Machine-learning estimates, not calculations

calcium fluoride (Fm-3m, No. 225), vacancy-sulfur pair (v_F–S_F); ML-HSE06 hybrid DFT; association energy ((S_F-v_F) (q = +1) formed from S_F (q = 0) + v_F (q = +1), positive means attraction): 0.84 eV
diamond cubic silicon, complex of interstitial vanadium and a substitutional gallium atom; ML-predicted HSE06 hybrid DFT; association energy ((Ga_Si-vanadium_i) (q = 0) formed from Ga_Si (q = -1) + vanadium_i (q = +1), positive means attraction): 0.66 eV
4H-silicon carbide, oxygen-beryllium pair (O_Si–Be_Si); estimated HSE06 hybrid DFT; association energy (neutral pair from neutral constituents, positive means attraction): 2.89 eV
diamond-cubic germanium, vacancy-zinc pair (v_Ge–Zn_Ge); ML-estimated HSE06 hybrid DFT; association energy ((Zn_Ge-v_Ge) (q = 0) formed from Zn_Ge (q = -2) + v_Ge (q = 0) + 2 h⁺, positive means attraction): 1.34 eV
rutile tin dioxide (P42/mnm, No. 136), chlorine-zinc pair (Cl_i–Zn_Sn); ML-predicted HSE06 hybrid DFT; association energy ((Zn_Sn-Cl_i) (q = +1) formed from Zn_Sn (q = 0) + Cl_i (q = +1), positive means attraction): 1.52 eV
alpha-quartz silica, hafnium-arsenic pair (Hf_Si–As_O); ML-predicted HSE06 hybrid DFT (remark: shallow levels aren't counted); (+2/+1) defect level above the top of the valence band: 1.59 eV
zinc-blende indium phosphide, molybdenum-barium pair (Mo_In–Ba_In); surrogate HSE06 hybrid DFT (remark: shallow levels aren't counted); (+1/0) defect level above the top of the valence band: 0.76 eV
α-alumina, sodium-calcium pair (Na_Al–Ca_Al); estimated HSE06 hybrid DFT (remark: shallow levels aren't counted); (-2/-3) defect level above the top of the valence band: 2.41 eV
IGZO (P2/m, No. 10), phosphorus-fluorine pair (P_Zn–F_O), atomically ordered alloy; estimated HSE06 hybrid DFT; association energy ((F_O-P_Zn) (q = +3) formed from F_O (q = +1) + P_Zn (q = +2), positive means attraction): -0.64 eV
wurtzite AlN (P63mc), Mg on Al's site next to Nb on Al's site; ML-predicted HSE06 hybrid DFT (remark: shallow levels aren't counted); (0/-1) defect level above the top of the valence band: 4.41 eV
ordered Hf0.5Zr0.5O2 (Pc, No. 7), strontium-aluminum pair (Sr_Hf–Al_Hf), atomically ordered alloy; ML-predicted HSE06 hybrid DFT; association energy (E_F at midgap, positive means attraction): 0.09 eV
monoclinic gallium oxide, silicon-iron pair (Si_Ga–Fe_Ga); surrogate HSE06 hybrid DFT (remark: shallow levels aren't counted); (+2/+1) defect level below the bottom of the conduction band: 3.79 eV
periclase (magnesium oxide), lithium-gallium pair (Li_i–Ga_O); estimated HSE06 hybrid DFT; association energy (neutral pair from neutral constituents, positive means attraction): 3.62 eV
ZB gallium arsenide, lithium-arsenic pair (Li_i–As_i); surrogate HSE06 hybrid DFT; association energy ((As_i-Li_i) (q = 0) formed from As_i (q = -1) + Li_i (q = +1), positive means attraction): 0.81 eV
monoclinic HfO2 (P21/c), interstitial F next to interstitial Li; ML-estimated HSE06 hybrid DFT (remark: shallow levels aren't counted); (+1/0) defect level above the top of the valence band: 1.04 eV
alpha-quartz germanium dioxide, tellurium-scandium pair (Te_O–Sc_Ge); estimated HSE06 hybrid DFT (remark: shallow levels aren't counted); (+4/+3) defect level above the top of the valence band: 0.57 eV
bulk 2H-molybdenum disulfide (P63/mmc, No. 194), diffusion of interstitial hydrogen, charge state -1; ML-estimated r2SCAN meta-GGA; migration barrier: 0.75 eV
Sc2O3 (Ia-3), Mn migration by the interstitial mechanism, bixbyite, charge +1; surrogate r2SCAN meta-GGA; migration barrier: 1.06 eV
zinc-blende ZnTe (F-43m, No. 216), diffusion of interstitial platinum, charge state +1; estimated HSE06 hybrid DFT; migration barrier: 0.46 eV
hafnon (hafnium silicate), strontium-scandium pair (Sr_Si–Sc_Hf); ML-estimated HSE06 hybrid DFT; association energy ((Sc_Hf-Sr_Si) (q = -2) formed from Sc_Hf (q = -1) + Sr_Si (q = -1), positive means attraction): 0.11 eV
zinc-blende Si0.5Ge0.5, sulfur-phosphorus pair (S_Ge–P_Si), atomically ordered alloy; ML-HSE06 hybrid DFT (remark: shallow levels aren't counted); (+1/0) defect level above the top of the valence band: 0.99 eV
monoclinic zirconia (P21/c, No. 14), silicon-rhenium pair (Si_Zr–Re_Zr); ML-predicted HSE06 hybrid DFT; association energy ((Re_Zr-Si_Zr) (q = -2) formed from Re_Zr (q = -1) + Si_Zr (q = -1), positive means attraction): 0.17 eV
wurtzite zinc oxide (P63mc, No. 186), diffusion of interstitial palladium, charge state +2; surrogate HSE06 hybrid DFT; migration barrier: 1.04 eV
h-BN (P63/mmc), N on B's site next to interstitial Ni; ML-estimated HSE06 hybrid DFT; association energy ((N_B-Ni_i) (q = -1) formed from N_B (q = 0) + Ni_i (q = -1), positive means attraction): 2.76 eV